Crystal, Space group, Functional, Remark, Result
AlAsSe3, "Cmc21, No. 36", ML-G0W0 with spin-orbit coupling, -, predicted band gap 1.8 eV
a-GaSbSe8, -, ML-r²SCAN+D3, a learned potential made the glass, formation energy -0.1 eV/atom